Within ML-r2SCAN with HSE06 band edges, the lead self-interstitial in PbTiO<sub>3</sub> (space group P4mm) (at the chemical potential limit most favorable to the defect) (remark: further charges may be stable) is found to have a ΔH<sub>f</sub> (E<sub>F</sub> = E<sub>VBM</sub> + E<sub>g</sub>/2) of 4.8 eV. Within ML-r2SCAN+rVV10, Ba<sub>8</sub>Pd<sub>2</sub>As (001) (space group P-1) is found to have a surface formation energy of 0.3 J/m^2.